Task: estimate the ML-r²SCAN+rVV10 result for non-crystalline silicon lanthanum boron oxynitride (Si$_{0.7}$La$_{0.17}$B$_{0.13}$O$_{1.415}$N$_{0.29}$) (remark: a learned potential made the glass).
Answer: density 3.21 g/cm³

Q: What does ML-HSE06 + SOC give for the interface of In$_{0.8125}$Al$_{0.1875}$As$_{0.4375}$P$_{0.5625}$ with In$_{0.875}$Al$_{0.125}$As$_{0.875}$P$_{0.125}$ (substrate: InP(110)) (remark: this method failed a lab check)?
A: The hole barrier from the first layer into the second is -0.32 eV.

Q: What does ML-r²SCAN with HSE06 band edges give for a LaPd$_{3}$/GaN(000-1) Schottky junction (remark: this method failed a lab check)?
A: The electron barrier is 1.72 eV.

Q: What does ML-r2SCAN meta-GGA give for platinum in aluminum at 550 K?
A: The free energy of segregation to grain boundaries is -0.57 eV.

Q: What does ML-r²SCAN+rVV10 give for K$_{4}$PaPu$_{3}$S$_{8}$ in No. 166?
A: The formation energy is -1.94 eV per atom.

Task: estimate the ML-r2SCAN meta-GGA result for LuNb$_{3}$O$_{6}$ in No. 148.
Answer: electronic permittivity by r2SCAN 6.90

Q: What does ML-r²SCAN+rVV10 with HSE06 band edges give for N on S's site in Tl3SbS3 in R3m (in the growth that favours it most) (remark: further charges may be stable)?
A: The formation energy with Fermi level in mid gap is 2.99 eV.

Q: What does ML-r2SCAN meta-GGA give for the crystalline Zr$_{3}$Hf–a-ZrO$_{2}$ interface (remark: a learned potential made the glass)?
A: The unrelaxed work of separation is 4.42 J/m².

Task: estimate the ML-r²SCAN+rVV10 result for amorphous Zr70Ta19La11 oxide (remark: a learned potential made the glass).
Answer: formation energy -3.57 eV/atom

Task: estimate the ML-r²SCAN+rVV10 result for K$_{2}$GeBi in No. 123.
Answer: shear modulus 13.5 GPa

Q: What does ML-HSE06 + SOC give for Cd0.8125Mg0.1875Te/Cd0.9375Mg0.0625Te on CdTe(001) (remark: this method failed a lab check)?
A: The hole barrier from the first layer into the second is -0.08 eV.

Q: What does ML-r²SCAN+rVV10 with HSE06 band edges give for P4/mmm TiAl(001) on Pmc21 AlInN2(110) [wurtzite (10-10)] (remark: this method failed a lab check)?
A: The electron barrier is 0.16 eV.